Estimated by a model fitted to DFT

{"compound": "monoclinic HfO₂", "system": "lanthanum–copper complex (La_Hf–Cu_Hf)", "method": "estimated HSE06", "remark": "shallow levels aren't counted", "ε(0/-) − E_v [eV]": 0.93}